Estimates, from a fitted model

For each compound: ML-estimated mean atomic volume [Å³]; ML-estimated room-temperature thermal conductivity [W/(cm K)]
CsSm2AgSe4: 28.9 0.0091
MgIn2Se2S2: 25.0 0.0278
GdSiH5C4N2O7: 11.17 0.0227
DyIr3O2: 13.71 0.135
Fe4H6Se3C8O8: 14.13 0.0324
Rb2SeF6: 17.67 0.0083
Ta2Se8Br: 26.4 0.0109
V0.06Mn0.94C5IO5: 18.20 0.0310
K4Ce9Se9 [P21/c]: 30.4 0.0205
Ba3ScIr2O9: 13.85 0.0193
RhGaO3: 9.95 0.099
Cs3NbBr6: 37.8 0.00463
RbCaAl2F9: 13.19 0.0214
Rb4MgC6S6As6: 25.9 0.0115
TlBiI2O8: 15.46 0.0087
Mg3Ge3P2O12: 12.15 0.0265
CuGe2NBr3: 25.0 0.0110
Tl3IrCl6O12: 19.30 0.0130
As2I3KMn2O17: 14.65 0.0159
TlSbH3O3F: 13.79 0.0082
ScRh2Ge2 [I4/mmm]: 16.05 0.178
CuNaSrGe4O11: 13.47 0.0264
MnV5Br3OF2: 17.81 0.0161
Ti3Al2H6O12: 9.18 0.0279
Fe2Tl9H6S3O7: 18.61 0.0090
Nb2Se4Br10O: 29.8 0.0062
V6As9Te4S10O20F65: 15.41 0.0090
Fe0.15Co0.85: 11.25 1.06
CaVCoAs2S9: 21.7 0.0128
KGdH2P2CO7: 12.55 0.0188
BaNaP3S9: 24.3 0.0086
KHoCdTe3: 33.9 0.0084